Surrogate-model predictions

## wurtzite AlN (P63mc), Mo on Al's site next to Na on Al's site
ML-estimated HSE06 results
remark: shallow levels aren't counted
transition level ε(0/−1) measured from the VBM: 2.88 eV

## monoclinic zirconium dioxide, N–Mn complex (N_O–Mn_i)
ML-estimated HSE06 results
remark: shallow levels aren't counted
transition level ε(+1/0) measured from the VBM: 3.06 eV